Surrogate-model predictions

Q: What does ML-r2SCAN+rVV10 give for the Cd(0001)/rhenium trioxide-structured ReO₃(110) interface (remark: this method has passed no lab check, and failed one on pairs that react)?
A: The work of separation is 0.58 J m⁻².

Q: What does ML-r2SCAN+rVV10 give for Fm3̄m Cu(111)/Fm3̄m CoO(100) (remark: this method failed a lab check: work of separation)?
A: The work of separation is 1.32 J m⁻².

Task: estimate the ML-r2SCAN+rVV10 result for F4̄3m SiC(111)A/P4/mbm RbAlF₄(100).
Answer: work of separation 0.99 J m⁻²

Task: estimate the ML-r2SCAN+rVV10 result for Fd3̄m LaRh₂(111)/Fm3̄m HoS(100).
Answer: work of separation 1.75 J m⁻²

Task: estimate the ML-r2SCAN+rVV10 result for Fd-3m TiW(100) [bcc (100)] on F-43m CdSe(100) (remark: this method failed a lab check: work of separation).
Answer: work of separation 2.52 J m⁻²

Q: What does ML-r2SCAN+rVV10 give for Cm ScAl₃N₄(010) [wurtzite (11-20)]/P3̄m1 MgBr₂(0001)?
A: The work of separation is 0.31 J m⁻².

Q: What does ML-r2SCAN+rVV10 give for R3̄m Ca₂AsI(0001)/R3c LiNbO₃(112̄0)?
A: The work of separation is 0.29 J m⁻².

Q: What does ML-r2SCAN+rVV10 give for the Na(110)/rock salt-structured HfC(110) interface (remark: this method has passed no lab check, and failed one on pairs that react)?
A: The work of separation is 1.63 J m⁻².